Machine-learning estimates, not calculations

According to ML-DFT-HSE06, interstitial F next to interstitial Ga in wurtzite GaN (P63mc) has a binding energy (positive if they attract) (F_i(-1) + Ga_i(+1) → F_i–Ga_i(0)) of 1.11 eV.
At the ML-DFT-HSE06 level, a Br dopant on an O site neighboring a vacancy on the Si sublattice (Br_O–V_Si) in alpha-quartz silicon dioxide (P3₂21) shows a binding energy (positive if they attract) (between neutral defects) of 8.62 eV.